Sc4Al3Ga3Au6Se18 (Pm); ML-r2SCAN meta-GGA; static k value: 13
AsP5SnZn2 (C2/c, #15); ML-r²SCANh; static k value: 13
Mg2Ge7O16 (P-4b2); ML-r2SCAN meta-GGA; static k value: 8
As2InLaO8 (I-4, #82); ML-r2SCAN meta-GGA; static k value: 22
Cl7Cs2I2Nb (Cc, #9); ML-r²SCAN+rVV10 and HSE06; static k value: 7
La5NaS8 (C2221, #20); ML-r²SCAN and r²SCAN+rVV10; static k value: 19
Cl2O12PtRu2Sr6 (P-3m1, #164); ML-r²SCAN and HSE06; static k value: 12
Cl2CuO6 (P-1, #2); ML-r²SCAN+U and HSE06; static k value: 5.2